Estimates from a network trained on simulations for materials that may not exist.

At the ML-DFT (r2SCAN) level, CrGeY₆ in P2₁/m shows a vibrational free energy (298 K) of -46 meV/atom.
According to ML-r²SCAN shifted to the HSE06 gap, NH4Cu(HSO3)2F in Pnma has a Abbe number of 59.5.
According to ML-r²SCAN+rVV10 shifted to the HSE06 gap, CsBCl4 in P-421c has an onset of direct absorption at 1 per μm of 7.41 eV.
According to ML-DFT (r2SCAN), Au₅Nd₂Zr₃ in Ibam has a least unscreened plasma energy over polarisations of 1.97 eV.